Estimates for ideal, clean interfaces

| formula | theory | remark | work of separation [J/m2] |
|---|---|---|---|
| P63/mmc PtSn(10-10) on Fm-3m Na2S(110) | estimated r²SCAN+rVV10 | this method failed a lab check: work of separation | 0.78 |
| cubic SrO (100)/cubic ScAuSn (110) interface | estimated r²SCAN+rVV10 | - | 1.05 |
| I4/mmm In(101) on Pnma SrNbO3(010) | estimated r²SCAN+rVV10 | - | 1.15 |
| cubic Ir (100)/orthorhombic Ru5Si3 (010) interface | estimated r²SCAN+rVV10 | - | 5.43 |
| cubic ErMg (111)/cubic BaO (100) interface | estimated r²SCAN+rVV10 | this method failed a lab check: work of separation | 1.28 |
| cubic LaSe (100)/cubic PdSb2 (100) interface | estimated r²SCAN+rVV10 | - | 1.55 |
| trigonal TiSe2 (0001)/hexagonal Mo2GaC (10-12) interface | estimated r²SCAN+rVV10 | - | 1.32 |
| cubic La2Hf2O7 (110)/cubic GaN (110) interface | estimated r²SCAN+rVV10 | - | 1.02 |
| orthorhombic Cu2GeTe3 (101)/hexagonal Mg (0001) interface | estimated r²SCAN+rVV10 | - | 1.04 |
| tetragonal Mg2NF (001)/rhombohedral LaCuO2 (01-12) interface | estimated r²SCAN+rVV10 | - | 0.96 |
| hexagonal Hf (10-10)/cubic Au (110) interface | estimated r²SCAN+rVV10 | - | 4.17 |
| cubic SrCl2 (110)/orthorhombic Si2CN4 (100) interface | estimated r²SCAN+rVV10 | - | 0.81 |
| orthorhombic Cu3Sn (001)/cubic LaSe (100) interface | estimated r²SCAN+rVV10 | - | 1.49 |
| trigonal Ac2O3 (0001)/cubic Ge (111) interface | estimated r²SCAN+rVV10 | - | 1.15 |
| cubic Ba3SnO (100)/cubic SrMg (100) interface | estimated r²SCAN+rVV10 | - | 1.2 |
| W (100) (Pm-3n)/orthorhombic TiSi (210) interface | estimated r²SCAN+rVV10 | - | 4.61 |
| cubic Co2MnGa (100)/trigonal MgAl2C2 (0001) interface | estimated r²SCAN+rVV10 | this method failed a lab check: work of separation | 3.1 |
| cubic CoSi (100)/cubic Cr (111) interface | estimated r²SCAN+rVV10 | - | 3.7 |
| Pa-3 PtP2(110) on P63/mmc MoSe2(0001) | estimated r²SCAN+rVV10 | - | 0.39 |
| hexagonal NbN (10-11)/cubic HfW2 (100) interface | estimated r²SCAN+rVV10 | - | 4.39 |
| Rh (001)–ilmenite-type MgTiO3 (10−14) interface | estimated r²SCAN+rVV10 | this method failed a lab check: a work of adhesion's change between two substrates | 1.34 |
| Pm-3m PaIr3(110) on P63/mmc Co(10-10) | estimated r²SCAN+rVV10 | - | 4.64 |
| cubic Cu (100)/trigonal BaMg2P2 (0001) interface | estimated r²SCAN+rVV10 | this method failed a lab check: work of separation | 1.5 |
| tetragonal Hf2Si (001)/monoclinic TaON (11-1) interface | estimated r²SCAN+rVV10 | this method failed a lab check: work of separation | 3.43 |